Estimated by a model fitted to DFT

Al2O3 (alumina) (space group R-3c, rhombohedral), Vac_Al-mediated Ba_Al diffusion, corundum, net charge -4
functional: ML-estimated HSE06
migration barrier: 2.64 eV